Surrogate-model predictions

When a cubic SrMg(100)/cubic RuAl(110) junction is calculated with estimated r2SCAN+rVV10, the work of separation is 2.6 J/m^2. We ran estimated r2SCAN+rVV10 on a tetragonal VNi₃(001)/monoclinic In₂Ge₂O₇(010) junction (remark: this method failed a lab check: work of separation) and found that its work of separation is 2.8 J/m^2. We ran estimated r2SCAN+rVV10 on P4/nmm PbBrF(001) on Fm-3m BaSe(100) and found that its work of separation is 0.3 J/m^2. When a tetragonal Ti₅Se₄(100)/rhombohedral RbNdO₂(0001) junction is calculated with estimated r2SCAN+rVV10 (remark: this method failed a lab check: work of separation), the work of separation is 0.4 J/m^2. We ran estimated r2SCAN+rVV10 on Cmcm ZrSi(010) on Pnnm PtGe2(110) and found that its work of separation is 1.9 J/m^2. We ran estimated r2SCAN+rVV10 on the Pt(111)/TiN(110) interface (remark: this method has passed no lab check, and failed one on pairs that react) and found that its work of separation is 4 J/m^2. When an orthorhombic HfSi₂(001)/orthorhombic PbO(100) junction is calculated with estimated r2SCAN+rVV10 (remark: this method failed a lab check: work of separation), the work of separation is 0.5 J/m^2. We ran estimated r2SCAN+rVV10 on a tetragonal WB(001)/cubic Pd₁₃Te₃(100) junction and found that its work of separation is 3.8 J/m^2. When a hexagonal Nb₂AlC(0001)/hexagonal ZrB₂(101̄1) junction is calculated with estimated r2SCAN+rVV10, the work of separation is 4.4 J/m^2. We ran estimated r2SCAN+rVV10 on a tetragonal Zr₃Te(110)/cubic GaP(110) junction (remark: this method failed a lab check: work of separation) and found that its work of separation is 3.4 J/m^2. We ran estimated r2SCAN+rVV10 on I41md NbAs(001) on Fm-3m TbAs(100) and found that its work of separation is 2.3 J/m^2. We ran estimated r2SCAN+rVV10 on Pbca HfO2(001) on F-43m BN(100) and found that its work of separation is 4.5 J/m^2. We ran estimated r2SCAN+rVV10 on a cubic TiN(100)/cubic CoCr₂O₄(100) junction (remark: this method failed a lab check: work of separation) and found that its work of separation is 2.9 J/m^2. We ran estimated r2SCAN+rVV10 on a fcc Cu(100)/orthorhombic Te₂SO₇(010) junction (remark: this method failed a lab check: work of separation) and found that its work of separation is 0.4 J/m^2. We ran estimated r2SCAN+rVV10 on an orthorhombic SrSn(001)/orthorhombic InI(001) junction (remark: this method failed a lab check: work of separation) and found that its work of separation is 1 J/m^2. When an anti-ThCr2Si2-type Gd₂BiO₂(001)/cubic ZnFe₂O₄(100) junction is calculated with estimated r2SCAN+rVV10 (remark: this method failed a lab check: work of separation), the work of separation is 3.4 J/m^2.